# ML estimates for real and hypothetical materials (not calculations)

* Ca-Pd-Au compound Ca₃PdAu₃ (P3̄m1, no. 164): ML-r2SCAN meta-GGA elastic constant (C12) 53 GPa
* AgAsTe3F6 (C2/m): ML-r2SCAN+rVV10 elastic constant (C12) 22 GPa
* nickel palladium selenide NiPdSe₄ (P2/m, no. 10): ML-r2SCAN+rVV10 elastic constant (C12) 44 GPa
* platinum gold silicide Pt₂AuSi (Pmm2, no. 25): ML-r2SCAN meta-GGA elastic constant (C12) 156 GPa
* Cr-Co-Ir compound Cr₄CoIr (P4/mmm, no. 123): ML-r2SCAN meta-GGA elastic constant (C12) 72 GPa
* yttrium rhodium telluride Y₅Rh₂Te (I4/mcm, no. 140): ML-r2SCAN meta-GGA elastic constant (C12) 52 GPa
* V-Al compound VAl₂ (P6₃/mmc, no. 194): ML-r2SCAN meta-GGA elastic constant (C12) 61 GPa
* YTm4Re2Si3B12 (I-4): ML-r2SCAN meta-GGA elastic constant (C12) 92 GPa
* La2Cu8As3P (P42/mnm): ML-r2SCAN meta-GGA elastic constant (C12) 70 GPa
* Ag-Mg-Rh-Zr compound Ag₄MgRhZr₂ (R3̄m, no. 166): ML-r2SCAN meta-GGA elastic constant (C12) 96 GPa
* zinc erbium rhodium oxide Zn₃ErRhO₆ (R3̄c, no. 167): ML-r2SCAN meta-GGA elastic constant (C12) 143 GPa
* manganese copper boride MnCuB₂ (Amm2, no. 38): ML-r2SCAN meta-GGA elastic constant (C12) 125 GPa